Predictions of a model fitted to DFT for possibly hypothetical materials

HfSi2 on diamond(110)
functional: ML-r²SCAN
interfacial energy per unit area (γ_int): 3.4 J m-2

film of tin triphosphide on cadmium selenide (0001)
functional: ML-r²SCAN
interfacial energy per unit area (γ_int): 0.5 J m-2

film of ZrCr2 on InGaP2(001)
functional: ML-r²SCAN
interfacial energy per unit area (γ_int): -0.6 J m-2

film of AuGa2 on gallium phosphide (001)
functional: ML-r²SCAN
interfacial energy per unit area (γ_int): 0.9 J m-2